Machine-learning estimates, not calculations

Vacancy-mediated hafnium diffusion on the silicon sublattice in 3C-carborundum (doubly positive) was studied in ML-estimated r²SCAN, where its migration barrier equals 5.94 eV.
Within surrogate HSE, a complex of the copper interstitial and substitutional titanium on the hafnium site in monoclinic hafnium(IV) oxide is found to have a pairing energy (Ti_Hf′′ + Cu_i′ ⇌ (Ti_Hf–Cu_i)′′′, positive = bound) of -0.08 eV.